Machine-learning estimates for real and hypothetical materials (not simulated directly).

- K3OsPa2O9 (P63/mmc): ML-r²SCAN estimated energy gap 1.2 eV
- Na3Mg2RhO6 (Cc): ML-r²SCAN (remark: without LO-TO splitting) highest optical phonon frequency at Γ 634 cm^-1
- RhPd3Bi8 (102) (P2/m): an ML model of the study of adsorption in HSE06 (starting from r2SCAN's structures) E_ads(O) from HSE06 1.5 eV
- Ag2MgGeS4 (I-4), antisite Mg on the Ge sublattice (MgGe): ML-r2SCAN with HSE06 band edges (remark: further charges may be stable) charge-state transition level (0/−1) referenced to the VBM 0.7 eV
- FrRb2As7Se9 (C2/m), temperature: 300: ML-r2SCAN+rVV10 directionally averaged lattice thermal conductivity κl at 300 K for a monoisotopic composition (Peierls–Boltzmann equation, r2SCAN) 0.32 W m⁻¹ K⁻¹
- Pt3In2Si (110) (Cmcm): ML-r²SCAN r²SCAN adsorption energy of F -0.9 eV
- Cd8Be3O11 (11-2) (Cc), from the bulk band edges: ML-r²SCAN ionization potential (IP) 5.8 eV
- Zn2SiO4 (Fd-3m): ML-r²SCAN me* 0.3 m_0